We used a machine-learned model to estimate what the named method would give for every value below; these are not calculations or measurements. Some random noise has been added.

Q: What is the ML-predicted r2SCAN+rVV10 relaxed separation work for Mo(110)/YF$_3$(010) with 4.8 atoms of oxygen per square nanometre between film and substrate (remark: this method failed a lab check: a work of adhesion's change between two substrates)? A: about 0.85 J/m².
The value we adopt for the ML-predicted r2SCAN relaxed work of separation (impurity left on the energetically preferred surface) of RuO$_2$(110) covered first with a sheet density of 6.8e14 chlorine atoms per cm² and then with Ru(0001) (remark: not checked against measurements) is 0.14 J/m².
Based on ML-predicted r2SCAN, the impurity-modified work of separation for Cu(001) on Sb$_2$O$_3$(100) with nitrogen at a dose of 1.1e15 cm^-2 where the two meet (remark: not checked against measurements) is estimated at about 0.06 J/m².
Turning to Au(001) in contact with TaN-ended Ta$_2$N(10-11) across an interface containing 3.5 atoms of chlorine per square nanometre (remark: this method has passed no lab check, and failed one on pairs that react), the ML-predicted r2SCAN+rVV10 relaxed adhesion energy (work per area to split the interface, minimized over which surface keeps the impurity) amounts to 1.2 J/m².
In ML-predicted r2SCAN, the relaxed separation work associated with ScB$_2$(10-11) coated with Mo(110), with boron at a dose of 4.8e14 cm^-2 at the boundary (remark: not checked against measurements) is 4.17 J/m².
With ML-predicted r2SCAN, the impurity-modified work of separation for an interface holding 10.1 atoms of chlorine per square nanometre between Ir(111) and CeO$_2$(111) (remark: not checked against measurements) is about 0.2 J/m².
